Estimates, from a fitted model

Columns: ML-estimated fundamental band gap [electron volts]; ML-estimated modulus of compression [GPa]; ML-estimated formation enthalpy [eV/atom]; ML-estimated dielectric constant
CsNdTe₄, 0.94 28.3 -1.11 13.0
Ba₁.₇₉₂Eu₀.₀₂H₂.₆₁₈Br [P3̄m1], 2.82 26.8 -1.21 10.2
Sm₂Sb₀.₇₅Ta₀.₂₅O₂, 0.55 96 -2.92 24.3
SnS₀.₀₈O₀.₉₂, 1.45 32.7 -1.38 16.7
Ge0.95Ti0.05F4, 6.90 13.1 -2.57 4.24
La0.95Ce0.05Br3, 4.83 30.6 -2.35 10.5
CdGa₁.₈₄Au₀.₁₆O₄ [Fd3̄m], 3.18 180 -1.91 11.3
Cd₂Hg₀.₉₉Zn₀.₀₁S₃, 1.70 59 -0.59 11.2
Na₂CaTiS₄ [R3c], 2.47 35.1 -1.67 15.7
GaAs0.92P0.08, 1.48 75 -0.42 13.0
La₃Cr₃SiSe₁₁, 0.99 64 -1.37 15.9
Na2MgSc2Si2S9, 2.81 46.9 -1.53 10.7
Mo0.3W0.7S1.44Se0.56, 1.87 56 -0.85 12.1
Zn₀.₆₄Ba₀.₃₆O, 3.78 106 -2.25 17.2
In₂Hg₀.₈₅Be₀.₁₅Se₄ [I4̄], 1.41 36.2 -0.55 13.4
CdZrN₂ [R3̄m], 2.27 173 -0.98 55